Estimated by a model fitted to DFT

Compound & Space group & Case & Method & Migration barrier [eV] \\
\hline
SiC & F-43m & diffusion of silicon-site tungsten via silicon vacancies, 3C, neutral & ML-predicted DFT-r2SCAN & 5.04 \\